At the ML-r²SCAN level, α-triberyllium dinitride shows a lattice vibrational free energy at 50 K of 118.6 meV per atom.

At the ML-r²SCAN level, La2BiCuSe5 [Pnma] shows a lattice vibrational free energy at 50 K of 19.9 meV per atom.